Approximate values: calculated results with some random noise added.

Based on approximate HSE, the binding energy Eb (neutral defects, isolated defects minus complex) for a B–O defect pair (B_C–O_C) in diamond (carbon) is estimated at 4.84 eV.
For a H–H defect pair (H_i–H_i) in carbon (Fd-3m), we find the approximate HSE binding energy Eb (neutral defects, isolated defects minus complex) to be about 3.0 eV.
The approximate HSE number for the binding energy Eb (neutral defects, isolated defects minus complex) of a N–vacancy defect pair (N_O–v_Al) in corundum (aluminum oxide) (remark: N_O–v_Al can rearrange into a lower defect; v_Al can rearrange into a lower defect) is about 3.9 eV.
The short answer is that the approximate HSE binding energy Eb (neutral defects, isolated defects minus complex) for a Ge–H defect pair (Ge_Al–H_i) in α-aluminum oxide (R-3c) is about 3.1 eV.
As for an Al–vacancy defect pair (Al_Y–v_O) in C-type yttria, the binding energy Eb (neutral defects, isolated defects minus complex) with approximate HSE comes out at about 0.45 eV.
For Ga on Al's site next to a vacancy of O in α-Al2O3 (R-3c), the binding energy Eb (neutral defects, isolated defects minus complex) at the approximate HSE level of theory is 1.2 eV.
Property: binding energy Eb (neutral defects, isolated defects minus complex); system: a Mg–O defect pair (Mg_Ga–O_P) in zinc-blende gallium(III) phosphide; approximate HSE value: about 2.6 eV.
If approximate HSE is used for a Ga–In defect pair (Ga_Sn–In_Sn) in rutile stannic oxide (remark: the host may rearrange around Ga_Sn–In_Sn(0)), the resulting binding energy Eb (neutral defects, isolated defects minus complex) is 0.60 eV.
Applied to a F–Zr defect pair (F_O–Zr_Sc) in cubic scandia, approximate HSE gives the binding energy Eb (neutral defects, isolated defects minus complex) as about 0.78 eV.
For a Sb–Zn defect pair (Sb_Sn–Zn_Sn) in rutile stannic oxide (P42/mnm), approximate HSE gives the binding energy Eb (neutral defects, isolated defects minus complex) as about 2.66 eV.
Result for an Al–La defect pair (Al_Hf–La_Hf) in ferroelectric orthorhombic hafnia (remark: the host may rearrange around Al_Hf–La_Hf(0)), approximate HSE level, binding energy Eb (neutral defects, isolated defects minus complex): about 1.40 eV.
With the approximate HSE functional, the binding energy Eb (neutral defects, isolated defects minus complex) for a N–O defect pair (N_P–O_P) in zinc-blende gallium(III) phosphide works out to 0.05 eV.
Checked the approximate HSE binding energy Eb (neutral defects, isolated defects minus complex) for a Mg–Si defect pair (Mg_Si–Si_N) in β-silicon nitride and got 5.86 eV.
The binding energy Eb (neutral defects, isolated defects minus complex) for an Al–Mg defect pair (Al_In–Mg_In) in bixbyite indium(III) oxide (Ia-3), according to approximate HSE, is 0.18 eV.
